These calculated values have been blurred a little, so none is exact

The complex formed by an O-site vacancy and Hf-site Al (V_{O}–Al_{Hf}) in monoclinic hafnia [P21/c] was studied in approximate HSE06, where its pairing energy (isolated defects minus complex) for Al_{Hf}^0 + V_{O}^+2 -> (Al_{Hf}–V_{O})^+2 equals 1.07 eV.
The complex formed by N-site S and Ga-site Li (S_{N}–Li_{Ga}) in hexagonal gallium(III) nitride was studied in approximate HSE06, where its pairing energy (isolated defects minus complex) for Li_{Ga}^0 + S_{N}^+1 -> (Li_{Ga}–S_{N})^+1 equals 1.03 eV.
Within approximate HSE06, interstitial H next to interstitial O in 4H-SiC [P63mc] is found to have a pairing energy (isolated defects minus complex) for Fermi energy at the conduction band edge of -0.78 eV.
The complex formed by a Te substitutional and a Ge substitutional (Te_{Si}–Ge_{Si}) in diamond cubic silicon was studied in approximate HSE06, where its pairing energy (isolated defects minus complex) for Ge_{Si}^0 + Te_{Si}^+1 -> (Ge_{Si}–Te_{Si})^+1 equals 0.13 eV.